Surrogate-model predictions

With ML-r²SCAN+rVV10, we obtain for an I4/mcm SrS2 (112)/F-43m NbFeSb (110) junction a work of separation (WoS) of 2.3 J/m2.
Calculations on I4/mcm CoSn2(110) on Fm-3m Pd(100) with ML-r²SCAN+rVV10 yield a work of separation (WoS) of 3.3 J/m2.
With ML-r²SCAN+rVV10, we obtain for a C222_1 Y3TaO7 (010)/Fm-3m RbBr (100) junction a work of separation (WoS) of 0.5 J/m2.
With ML-r²SCAN+rVV10, we obtain for a Fm-3m Pt (100)/R-3m YOF (0001) junction (remark: this method failed a lab check: work of separation) a work of separation (WoS) of 0.5 J/m2.
Calculations on a Fm-3m PbSe (110)/Fm-3m CaF2 (110) junction with ML-r²SCAN+rVV10 yield a work of separation (WoS) of 0.4 J/m2.
Calculations on I4/mcm CoSn2(101) on Pm-3m FeNi3(110) with ML-r²SCAN+rVV10 yield a work of separation (WoS) of 3 J/m2.
With ML-r²SCAN+rVV10, we obtain for a Zn (0001) coating on Si3N4 (10−10) (β-silicon nitride structure) (remark: this method failed its lab check) an interfacial cleavage energy of 1 J/m2.
Calculations on an I4_1/a CaWO4 (001)/Fm-3m BaSe (100) junction with ML-r²SCAN+rVV10 yield a work of separation (WoS) of 0.4 J/m2.
With ML-r²SCAN+rVV10, we obtain for P63/mmc RhTe(10-11) on I41/amd ScVO4(100) (remark: this method failed a lab check: work of separation) a work of separation (WoS) of 0.4 J/m2.
Calculations on a Pb (111) coating on TaN-ended Ta2N (11−21) (ε-Fe2N type) with ML-r²SCAN+rVV10 (remark: this method has passed no lab check, and failed one on pairs that react) yield an interfacial cleavage energy of 2 J/m2.
Calculations on Cmcm ZrSi2(010) on P4/mmm BaNb7O9(001) with ML-r²SCAN+rVV10 yield a work of separation (WoS) of 1.9 J/m2.
Calculations on a Fm-3m La (100)/Pnma Ca2Sn (001) junction with ML-r²SCAN+rVV10 (remark: this method failed a lab check: work of separation) yield a work of separation (WoS) of 1.3 J/m2.
Calculations on a Fm-3m Al (100)/Fd-3m Mg2GeO4 (110) junction with ML-r²SCAN+rVV10 (remark: this method failed a lab check: work of separation) yield a work of separation (WoS) of 2.1 J/m2.
Calculations on a P6_3/mmc Tc (10-11)/Imm2 SrSi6N8 (010) junction with ML-r²SCAN+rVV10 (remark: this method failed a lab check: work of separation) yield a work of separation (WoS) of 2.8 J/m2.
With ML-r²SCAN+rVV10, we obtain for a P6_3/mmc Zr3Al3C5 (0001)/P6/mmm AlB2 (0001) junction a work of separation (WoS) of 2.8 J/m2.
With ML-r²SCAN+rVV10, we obtain for P-31m Ta2N(10-10) on Pm-3m TbHg(110) a work of separation (WoS) of 3 J/m2.